Surrogate-model predictions

- monoclinic hafnia (P2₁/c), hafnium–zirconium defect pair (Hf_{O}–Zr_{Hf}): ML-estimated hybrid DFT (HSE06) (remark: shallow levels aren't counted) transition level ε(−1/0) measured from the VBM 4.67 eV
- h-boron nitride, carbon–chromium defect pair (C_{B}–Crᵢ): estimated hybrid DFT (HSE06) binding energy of the complex (> 0 is attractive) for neutral pair from neutral constituents 1.82 eV
- c-indium(III) oxide, aluminum–scandium defect pair (Al_{In}–Sc_{In}): ML-estimated hybrid DFT (HSE06) binding energy of the complex (> 0 is attractive) for neutral pair from neutral constituents -0.02 eV
- SiC (P63mc), As migration by the vacancy mechanism, 4H, on C's site, paired with a vacancy of C, charge 0: surrogate hybrid DFT (HSE06) migration barrier 4.32 eV
- ruthenium, vacancy-mediated oxygen diffusion on the ruthenium sublattice: ML-DFT (r2SCAN) migration barrier 1.53 eV
- sinoite (disilicon dinitride oxide), lithium–vacancy defect pair (Li_{Si}–v_{Si}): ML-predicted hybrid DFT (HSE06) (remark: shallow levels aren't counted) transition level ε(−6/−5) measured from the VBM 4.59 eV
- tetragonal STO, germanium–phosphorus defect pair (Ge_{Sr}–P_{Ti}): ML-predicted hybrid DFT (HSE06) binding energy of the complex (> 0 is attractive) for Ge_{Sr}⁺² + P_{Ti}⁺¹ → (Ge_{Sr}–P_{Ti})⁺³ 0.34 eV
- cubic calcium fluoride (Fm3̄m), lanthanum–phosphorus defect pair (La_{Ca}–P_{F}): ML-predicted hybrid DFT (HSE06) (remark: shallow levels aren't counted) transition level ε(+3/+5) measured from the VBM 2.61 eV